Neural-network predictions (not first-principles results)

Rh2RuTe6 (#12), (113) face
functional: ML-r2SCAN+rVV10
surface energy γ: 0.86 J m⁻²

MgRh6Bi4 (#187), (10-11) face
functional: ML-r²SCAN
surface energy γ: 0.89 J m⁻²

Al(PO3NH3)(SeO4) (#143), (01-11) face
functional: ML-r2SCAN+rVV10
surface energy γ: 0.68 J m⁻²

MgAu5Al2 (#71), (010) face
functional: ML-r²SCAN
surface energy γ: 0.86 J m⁻²

NiAl64 (#215), (111) face
functional: ML-r²SCAN
surface energy γ: 0.97 J m⁻²

Sc7Sr3O2 (I4/mmm), (001) surface
functional: ML-r2SCAN+rVV10
surface energy γ: 0.50 J m⁻²

Rb2La2Si2SeO7 (P-6), (10-11) surface
functional: ML-r²SCAN
surface energy γ: 0.75 J m⁻²

BaPt4Ge (#12), (100) face
functional: ML-r²SCAN
surface energy γ: 0.94 J m⁻²

Tc5Sn (#12), (001) face
functional: ML-r²SCAN
surface energy γ: 1.65 J m⁻²

LiY2Ti2O5S2 (#71), (010) face
functional: ML-r²SCAN
surface energy γ: 0.79 J m⁻²

HgMg2Si3As6 (#5), (100) face
functional: ML-r²SCAN
surface energy γ: 0.72 J m⁻²

HfNbN (#31), (111) face
functional: ML-r²SCAN
surface energy γ: 2.49 J m⁻²